Machine-learning estimates for real and hypothetical materials (not calculations)

At the ML-hybrid DFT (HSE06) level, the (11-24) Sr₃Ca₂O₅ surface (space group P6₃/mmc) (from the bulk band edges) shows a VBM depth below vacuum of 4.2 eV.